Note: every value here is a machine-learned estimate of the named method's result; none was calculated or measured. Some random noise has been added.

[ML-predicted HSE06] The defect-pair binding energy (all species neutral, positive for attraction) for one Pd atom in an interstitial position with a single Cl interstitial as its nearest neighbour in zinc-blende GaP is 1.3 eV.
Evaluating the binding energy (drop in energy from two distant neutral defects to one neutral pair) for Ge (Fd-3m) with Si on a host lattice site sitting right next to Ru at an interstitial site with ML-predicted HSE06 gives 0.6 eV.
The entry for the amorphous SrO/SiGe(001) heterointerface hosting the Ni_i defect (remark: an idealized interface; a learned potential made the glass) records the ML-predicted r2SCAN interface segregation energy (lowest-energy interface site minus semiconductor bulk site) as about -0.6 eV.
With ML-predicted r2SCAN+rVV10, the relaxed work of separation (impurity left on the energetically preferred surface) for a film of Sr(111) on CuAl2-type W2B(101) with an amount of B equivalent to 1.38 ML at the interface (remark: this method has passed no lab check, and failed one on pairs that react) is 3.0 J/m2.
